The following values are all machine-learning estimates of the named functional's results, rather than calculations or measurements. Some random noise has been added.

The value we adopt for the ML-HSE06 hybrid DFT trapping energy (energy released when the neutral cluster binds one more neutral interstitial) of the gold interstitial held at a vacancy decorated with four Ge on adjacent substitutional sites in Si is 5.3 eV.
Q: What is the ML-HSE06 hybrid DFT cluster binding energy (isolated neutral vacancy and dopants minus the neutral cluster) for a monovacancy with one B and two In substituted in its first shell in diamond cubic Si (Fd-3m)? A: about 4.0 eV.
With the ML-HSE06 hybrid DFT functional, the interstitial detachment energy (cost of moving the added interstitial far from the cluster, all species neutral) for germanium (Ge) containing an interstitial nickel atom attached to a cluster of two Sb substituted next to a vacancy works out to 2.8 eV.
The binding energy (positive if they attract) (between neutral defects) for Au on Si's site next to interstitial Na in zinc-blende SiGe (F-43m, an ordered alloy), according to ML-HSE06 hybrid DFT, is about 1.7 eV.
In this work, the association energy (neutral defects, positive if bound) for F on Ge's site next to interstitial Ni in zinc-blende SiGe (F-43m, an ordered alloy) at the ML-HSE06 hybrid DFT level is 2.5 eV.
For the dopant-decorated vacancy As2In2V in diamond cubic Si (Fd-3m), ML-HSE06 hybrid DFT gives the total binding energy (neutral cluster relative to all its separate neutral parts, positive if bound) as about 6.5 eV.
At the ML-HSE06 hybrid DFT level, the binding energy Eb (> 0 is attractive) for neutral defects for the (F_Ge–C_Ge) defect complex in zincblende SiGe (F4̄3m, alloy in an ordered configuration) is 1.0 eV.
When Hf on Si's site next to interstitial Cr in zinc-blende SiGe (F-43m, an ordered alloy) is treated with ML-HSE06 hybrid DFT, the binding energy E$_b$ for neutral defects (energy cost of separating the pair) is about 1.1 eV.
ML-HSE06 hybrid DFT stepwise interstitial binding energy for the Nb_i defect held at the P4V complex in diamond-cubic Ge (Fd-3m) (remark: all defects neutral): 2.66 eV.
As for the Si3V complex in diamond-cubic Ge (Fd-3m) with a single chlorine interstitial attached, the trap binding energy (last interstitial only, all species neutral, positive if trapped) with ML-HSE06 hybrid DFT comes out at 2.16 eV.
